Estimates for ideal, clean interfaces

CoGa₃(001) covered by Co₂Al₉(001) / surrogate r2SCAN+rVV10 / interfacial work of separation 3.3 J/m²
Ta₂B(211) covered by Pt(110) / surrogate r2SCAN+rVV10 / interfacial work of separation 5.7 J/m²
Fd-3m NdPt2(111) on Fm-3m Li2O(111) / surrogate r2SCAN+rVV10 (remark: this method failed a lab check: work of separation) / interfacial work of separation 1.2 J/m²
ZrNi₃(0001) covered by Zr₂Ni(110) / surrogate r2SCAN+rVV10 / interfacial work of separation 4.6 J/m²
Fm-3m Cu(111) on F-43m BP(111)B / surrogate r2SCAN+rVV10 (remark: this method failed a lab check: work of separation) / interfacial work of separation 2 J/m²
Sr₂In₂O₅(100) covered by BeAl₂O₄(100) / surrogate r2SCAN+rVV10 / interfacial work of separation 2.1 J/m²
Ga₂AsP(100) [zincblende (110)] covered by TlBiS₂(011̄2) / surrogate r2SCAN+rVV10 / interfacial work of separation 0.6 J/m²
Rh(100) covered by Co₂MnSi(110) / surrogate r2SCAN+rVV10 / interfacial work of separation 4.8 J/m²